Within ML-DFT (r2SCAN), non-crystalline Co$_{0.73}$P$_{0.13}$Fe$_{0.07}$Ta$_{0.07}$ (remark: a learned potential made the glass) is found to have a formation energy of -0.07 eV/atom.